Estimates, from a fitted model

# ML-estimated formation energy [eV/atom]; ML-estimated characteristic Debye temperature [K]
NdRu6Al6 is -0.58 390
Bi2Os is 0.20 190
MgSe2O7 is -1.27 360
Fe2SiH2O5 is -1.88 490
Na2ZrO3 (sodium zirconate) is -2.88 530
Rb7Ge2 is -0.11 100
NbAlCu is -0.32 420
Li2CuF4 is -2.65 460
Zr0.03Ti0.97Sb2 is -0.49 320
InIO2F2 is -1.57 220
Mn2.96Co0.04C1.95 is -0.10 590
CDy4O4 is -3.09 380
RbC3IBr2Cl3 is -0.41 130
CsRb3BF7 is -3.12 200
RuC is 0.11 590
PtI4O12 is -0.33 240
Cs2ZrO3 (cesium zirconate) is -2.76 230
SrMn2SeO7 is -1.95 360
Ba6Ho3Sb4RuO22 is -2.78 390
NbSb4 is -0.20 260
Cs4InI7 is -1.46 93
Tb3HoO6 is -3.86 380
SrGd0.5Ga1.5 (P4/nmm) is -0.53 240
CsNa3O2 is -1.38 290